Learned estimates of DFT results for real and hypothetical materials (not first-principles results):

single-layer ZrS3/In (001) interface by ML-r2SCAN+rVV10 with HSE06 band edges (remark: this method failed a lab check) => electron barrier 0.07 eV
single-layer BiOI/NbSe2 interface by ML-r2SCAN+rVV10 with HSE06 band edges (remark: this method failed a lab check) => electron barrier 0.89 eV
single-layer ZrS3/Al (110) interface by ML-r2SCAN+rVV10 with HSE06 band edges (remark: this method failed a lab check) => electron barrier 0.09 eV
single-layer WSSe (S side down)/Ru (10-11) interface by ML-r2SCAN+rVV10 with HSE06 band edges (remark: this method failed a lab check) => electron barrier 0.74 eV
single-layer GeS/Zn (0001) interface by ML-r2SCAN+rVV10 with HSE06 band edges (remark: this method failed a lab check) => electron barrier 0.91 eV
single-layer GeS/VS2 interface by ML-r2SCAN+rVV10 with HSE06 band edges (remark: this method failed a lab check) => electron barrier 2.09 eV
monolayer SnS on Al(111) by ML-r2SCAN+rVV10 with HSE06 band edges (remark: this method failed a lab check) => electron barrier 0.84 eV
single-layer MoSe2/Tl (0001) interface by ML-r2SCAN+rVV10 with HSE06 band edges (remark: this method failed a lab check) => electron barrier 0.36 eV